Properties predicted by machine learning for real and hypothetical materials (not simulated directly):

We ran ML-r2SCAN on orthorhombic BaNiUS3 (Cmcm) and found that its estimated Eg is 0.00 eV. When antifluorite Na2O(111) on top of hexagonal Tb2O3(0001) is calculated with ML-r2SCAN+rVV10 (remark: this method failed a lab check), the W_sep is 0.49 J m⁻². We ran ML-r2SCAN+rVV10 on rhombohedral K3AgSe2 (R-3c) and found that its mh* is 7.5 m_e. When the ZrO2/Ti3Lu interface, with 2 O/nm² at the interface is calculated with ML-r2SCAN (remark: a learned potential made the glass), the unrelaxed interfacial separation energy per unit area is 4.69 J m⁻². When a tin vacancy in orthorhombic MgSnAsP (I2_12_12_1) is calculated with ML-HSE06 (remark: further charges may be stable), the transition level ε(+/0) measured from the VBM is 0.39 eV. We ran ML-r2SCAN on trigonal Hg2Br3I (10-10) (P-3m1) (from the bulk band edges) and found that its VBM depth below vacuum is 6.80 eV. When RuAl on a β-Ga2O3(010) substrate is calculated with ML-r2SCAN, the interface energy is 0.80 J m⁻². When glassy Hf0.84Si0.11Mg0.05O1.95 is calculated with ML-r2SCAN+rVV10 (remark: a learned potential made the glass), the mass density (ρ) is 8.52 g/cm³. When the InAs/GaP0.1875As0.8125 interface, (001) orientation, at the in-plane lattice constant of In0.1875Al0.8125Sb is calculated with ML-HSE06 + spin-orbit coupling (remark: this method failed a lab check), the conduction band offset of the second layer with respect to the first layer is 0.16 eV. We ran ML-r2SCAN+U on rhombohedral Mg3Mn2O6 (R-3c) (remark: without LO-TO splitting) and found that its maximum zone-center phonon frequency (no LO-TO splitting) is 657 cm^-1. We ran ML-r2SCAN with HSE06's shift on glassy Hf0.46Al0.28Ti0.26O1.86 (remark: a learned potential made the glass; this method failed a lab check) and found that its estimated Tauc-plot optical bandgap is 4.30 eV. When an amorphous SiO2/HfO2 gate stack with 75% Gd–25% Sn oxide dipole layer is calculated with ML-r2SCAN (remark: a learned potential made the glass; this method failed a lab check; the HfO2 is largely crystalline), the threshold voltage shift is -0.359 V. When orthorhombic Ca8Zn2Cr2Co2O19 (P222_1) is calculated with ML-r2SCAN+U, the heat of formation is -2.47 eV/atom. We ran ML-r2SCAN+rVV10 on CoAl(110) on MgB2(10−11) (aluminium diboride structure) (remark: this method failed a lab check) and found that its W_sep is 3.05 J m⁻². When Sc4Ir8In3B (P-421m) is calculated with ML-r2SCAN, the heat of formation is -0.78 eV/atom. When rhombohedral Sn2FeGeO6 (R3) is calculated with ML-r2SCAN+U, the heat of formation is -1.67 eV/atom.